Surrogate-model predictions

cubic Y3Al5O12 (Ia-3d), interstitial zirconium (Zr(i)) diffusion, garnet, net charge +4 by ML-HSE06 hybrid DFT -> migration barrier 1.69 eV
cubic InP (F-43m), interstitial tellurium (Te(i)) diffusion, zinc-blende, doubly positive by ML-estimated r2SCAN meta-GGA -> migration barrier 1.23 eV
tetragonal TiO2 (I4_1/amd), diffusion of titanium-site tantalum via titanium vacancies, anatase, triply negative by estimated r2SCAN meta-GGA -> migration barrier 2.77 eV
bixbyite In2O3, complex of beryllium on the indium site and gallium on the oxygen site (BeIn–GaO) by ML-HSE06 hybrid DFT -> binding energy (positive if they attract) (between neutral defects) 3.02 eV
zinc-blende AlAs (F-43m), complex of a vacant aluminum site and an interstitial vanadium atom by surrogate HSE06 hybrid DFT -> binding energy (positive if they attract) (between neutral defects) 3.28 eV
monoclinic ordered Hf0.5Zr0.5O2 (Pc), complex of arsenic on the hafnium site and a vacant hafnium site (AsHf–VHf), ordered arrangement of the alloy atoms by surrogate HSE06 hybrid DFT -> binding energy (positive if they attract) (As_Hf(+1) + v_Hf(-1) → As_Hf–v_Hf(0)) 0.76 eV
argutite (GeO2), complex of an interstitial carbon atom and an interstitial nitrogen atom (C(i)–N(i)) by ML-estimated HSE06 hybrid DFT -> binding energy (positive if they attract) (between neutral defects) 2.87 eV
monoclinic HfO2, complex of tellurium on the oxygen site and a vacant hafnium site (TeO–VHf) by estimated HSE06 hybrid DFT -> binding energy (positive if they attract) (Te_O(+4) + v_Hf(0) → Te_O–v_Hf(+4)) 8.21 eV
diamond cubic Si (Fd-3m), complex of a substitutional silver dopant and a substitutional phosphorus dopant (AgSi–PSi) by ML-HSE06 hybrid DFT -> binding energy (positive if they attract) (Ag_Si(0) + P_Si(+1) → Ag_Si–P_Si(+1)) 0.68 eV
cubic ZnTe, complex of iodine on the tellurium site and a vacant tellurium site (ITe–VTe) by surrogate HSE06 hybrid DFT -> binding energy (positive if they attract) (I_Te(+1) + v_Te(0) → I_Te–v_Te(+1)) 0.29 eV
zinc-blende GaAs (F-43m), Na on Ga's site next to interstitial C by estimated HSE06 hybrid DFT (remark: shallow levels aren't counted) -> transition level above valence band (-1/-2) 0.84 eV
rutile SnO2, complex of niobium on the tin site and tantalum on the tin site (NbSn–TaSn) by ML-predicted HSE06 hybrid DFT -> binding energy (positive if they attract) (Nb_Sn(+1) + Ta_Sn(+1) → Nb_Sn–Ta_Sn(+2)) -0.22 eV